Surrogate-model predictions

Within ML-predicted HSE06, the Na_Ga-Te_Sb pair in zinc-blende GaSb [F-43m] is found to have a pair binding energy for a Fermi level at the conduction band's bottom of 0.87 eV. Within estimated HSE06, the nearest-neighbour configuration of Ca at a site normally held by Hf and substitutional C on the O site in Hf0.5Zr0.5O2 in hafnia's polar orthorhombic form, with Hf and Zr in alternate (001) planes (remark: shallow levels aren't counted) is found to have a transition level above valence band (+4/+2) of 2.88 eV. Substitutional P on the Cu site directly beside Sn occupying one Cu site in cuprite (Cu2O) was studied in estimated HSE06, where its energy gain upon P_Cu(0) + Sn_Cu(+1) → P_Cu–Sn_Cu(+1) equals 0.47 eV. Within ML-HSE06, the Sn-on-Al substitution paired with one Si atom in place of a host O atom at nearest-neighbour distance in alpha-Al2O3 [R-3c] (remark: shallow levels aren't counted) is found to have a (+1/0) level measured from the valence band maximum of 3.49 eV. Tellurium incorporated on the selenium sublattice paired with vanadium in an interstitial position in 2H-WSe2 was studied in ML-HSE06, where its pair binding energy (Te_Se× + vanadium_i• -> (Te_Se-vanadium_i)•, energy cost of separating the pair) equals 0.05 eV. A defect pair of vanadium at an interstitial site and Ta substituting for Si in 4H-SiC was studied in ML-HSE (remark: shallow levels aren't counted), where its (3+/2+) triple donor level below the conduction band equals 2.43 eV. C on O's site next to Y on Be's site in wurtzite BeO was studied in surrogate HSE06 (remark: shallow levels aren't counted), where its 0/-1 thermodynamic level below the CBM equals 5.4 eV. Within ML-estimated HSE06, O-site F with an adjacent O vacancy in the +3 charge state in TiO2 (rutile) is found to have a migration barrier of 1.06 eV. Within ML-predicted HSE06, Fe on the Zn sublattice next to H at an interstitial site in zinc-blende ZnSe [F-43m] is found to have a pair binding energy (Fe_Zn(0) + H_i(-1) → Fe_Zn–H_i(-1)) of 0.33 eV. Within ML-estimated HSE06, the nearest-neighbour configuration of a vacancy on the O sublattice and one O atom in place of a host Ga atom in β-Ga2O3 (remark: shallow levels aren't counted) is found to have a E(+3/+2) − E_VBM of 1.55 eV. Within surrogate r2SCAN, the +3 state of P(i) in GaAs (zinc-blende) is found to have an activation energy for migration of 1.21 eV. Within surrogate r2SCAN, interstitial nitrogen diffusion in SnO2 [P42/mnm] (rutile, charge -1) is found to have a migration energy of 1.43 eV. The Mn interstitial with one Sc atom in place of a host C atom as its nearest neighbour in diamond was studied in ML-HSE06 (remark: shallow levels aren't counted), where its transition level above valence band (0/-1) equals 5.01 eV. The Sn_In-Li_i pair in CuAu-I ordered InGaAs2 [P-4m2] (an ordered alloy) was studied in ML-predicted HSE06, where its binding energy (positive if they attract) (between neutral defects) equals -0.35 eV. Within ML-HSE06, the F_N-Re_Ga pair in wurtzite GaN (remark: shallow levels aren't counted) is found to have a +5/+4 charge-state transition energy above the VBM of 0.09 eV. Within ML-estimated HSE06, the As_Si-Na_i pair in silicon is found to have a binding energy for As_Si(+1) + Na_i(+1) + 2 e⁻ → As_Si–Na_i(0) of 0.09 eV. Within surrogate r2SCAN, C(Si) diffusing via V(Si) in NiSi2 [Fm-3m] (fluorite-type) is found to have a long-range migration barrier of 1.62 eV. Within surrogate HSE06, Zn on the In site beside a P_O substitution in bixbyite In2O3 is found to have a reaction energy gain for P_O(+1) + Zn_In(-1) → P_O–Zn_In(0) of 1.34 eV. Within estimated HSE06, the nearest-neighbour pair of substitutional N on the O site and an extra Hf atom between lattice sites in polar orthorhombic HfO2 (remark: shallow levels aren't counted) is found to have a thermodynamic charge transition level (+7/+5) from the valence band of 0.96 eV. The N_O substitutional defect in the first coordination shell of K substituting for La in hexagonal La2O3 [P-3m1] was studied in ML-HSE06 (remark: shallow levels aren't counted), where its +3/+2 transition level relative to the CBM (downward) equals 3.85 eV. Within estimated HSE06, Hf on the Si sublattice in the first coordination shell of Cd on the Si sublattice in α-quartz SiO2 [P3221] is found to have a binding energy (Fermi level at the conduction band's bottom) of -0.07 eV. Within ML-HSE06, the Si_Ge–V_Ge complex with charge +2 in Ge (diamond-cubic) is found to have a kinetic barrier to long-range diffusion of 1.3 eV. Within surrogate HSE06, P at a S site next to a H atom at an interstitial site in zinc-blende ZnS [F-43m] is found to have a fixed-charge binding energy for P_S(-1) + H_i(+1) → P_S–H_i(0) of 1.59 eV. One Li atom in place of a host Zr atom adjacent to Ca occupying one Zr site in m-ZrO2 was studied in surrogate HSE06, where its energy released by the reaction Ca_Zr(0) + Li_Zr(-1) → Ca_Zr–Li_Zr(-1) equals 1.26 eV. The B_Si-Ta_Si complex in orthorhombic Si2N2O was studied in surrogate HSE06, where its binding energy (positive if they attract) (B_Si(-1) + Ta_Si(-1) → B_Si–Ta_Si(-2)) equals -0.14 eV. Interstitial Hf atoms carrying total charge +4 in CdTe (zinc-blende) was studied in surrogate r2SCAN, where its migration energy equals 1.59 eV. Germanium replacing zinc paired with an interstitial vanadium atom in zincblende TeZn was studied in ML-HSE06, where its binding energy (positive if they attract) (Ge_Zn(0) + vanadium_i(0) → Ge_Zn–vanadium_i(0)) equals 0.48 eV. Within ML-HSE06, the Be_Mg-Sb_Mg pair in rock-salt MgO is found to have a complex binding energy, Be_Mg(0) + Sb_Mg(+3) → Be_Mg–Sb_Mg(+3) of 0.55 eV. Within ML-estimated HSE06, a nearest-neighbor pair of zinc substituting for silicon and a boron atom occupying a silicon site in beta-Si3N4 [P63/m] (remark: shallow levels aren't counted) is found to have a -1/-2 level, VBM-referenced of 1.53 eV. C_O with a neighbouring V_O in charge state 0 in ZrSiO4 [I41/amd] (zircon-type) was studied in ML-predicted r2SCAN, where its migration enthalpy equals 2.58 eV. The Hf_La-Zn_La complex in rhombohedral LaAlO3 [R-3c] was studied in ML-HSE06 (remark: shallow levels aren't counted), where its thermodynamic -2/-3 level above the valence band equals 5.22 eV. The 0 state of O-site Te with an adjacent O vacancy in hafnon, HfSiO4 was studied in ML-estimated HSE06, where its migration barrier equals 4.55 eV.